Machine-learning estimates for materials that may not exist (not first-principles results)

Calculations on Be vacancy in BeSnAs2 (space group I-42d) with ML-r2SCAN with HSE06 band edges (remark: further charges may be stable) yield a (+1/0) level relative to the valence band maximum of 0.23 eV. With ML-r2SCAN, we obtain for SrAlRh2Ge2 (space group P4mm) a ΔHf of -0.74 eV per atom. Calculations on Al alloyed with Mn (T = 850 K) with ML-r2SCAN yield a segregation free energy at grain boundaries (ΔF_seg) of -0.09 eV. Calculations on MoIr5 (space group Cmmm, orthorhombic) with ML-r2SCAN yield a ρ(300 K) of 13.9 uOhm cm. Calculations on Hg_Se in Hg2HfSe3 (space group P21/m, monoclinic) with ML-HSE06 (remark: further charges may be stable) yield a (0/-1) level relative to the valence band maximum of 0.95 eV. With ML-r2SCAN+rVV10, we obtain for amorphous Zn89Si11 oxide (remark: a learned potential made the glass) an elastic modulus of 86 GPa. Calculations on LaScIn6 (space group P4/mmm) with ML-r2SCAN yield a ΔHf of -0.48 eV per atom. Calculations on monolayer MoS2 on In(101) with ML-r2SCAN+rVV10 with HSE06 band edges (remark: this method failed a lab check) yield an n-type Schottky barrier height of 0.24 eV.